Estimates, from a fitted model

# ML-estimated heat of formation [eV/atom]; ML-estimated volume per atom [Å³]
K$_2$PbCl$_6$ [Fm$\bar{3}$m, cubic]: -1.5, 28.6
LiAl$_3$F$_{10}$: -3.8, 10.75
Bi$_2$Te$_{0.63}$Se$_{2.37}$: -0.26, 29.7
Co2GeTa: -0.39, 12.95
CaMn2CoAs3: -0.58, 18.07
Sr$_2$Sm$_4$CrSe$_{11}$: -1.8, 25.0
LiSbF4: -2.7, 14.06
Mg$_2$C: -0.06, 13.51